Estimates, from a fitted model

For each compound: ML-estimated energy gap [eV]; ML-estimated energy of formation [eV/atom]
RbY7Ge6Te2O27 | 4.4, -2.71
SrCdSiSe4 | 2.9, -1.14
Zr0.7Ta1.3N3.03O0.12 | 1.7, -1.40
Ho0.62Lu0.38O4V | 3.7, -3.16
Ag6PO5Br | 2.1, -0.90
CsCl0.9Br0.1 | 7.8, -2.29
ScTe2Ag | 0.79, -0.92
Pr3SeO0.3S5.7Cl3 | 2.2, -1.88
BiCsHgSe3 | 1.4, -0.62
KFe5S6 | 0.69, -0.74
Ni0.535Mg0.535Al1.94O4 | 4.3, -3.09
CsPb2Cl4.05Br0.95 | 4.3, -1.48
Al0.13Rh0.87N (space group F-43m) | 0.9, -0.09
AlAs0.3P0.7 | 2.2, -0.76
In1.85Cu0.05Se2.95 | 1.5, -0.61
Nd4Be4Si5O20 | 6.9, -3.44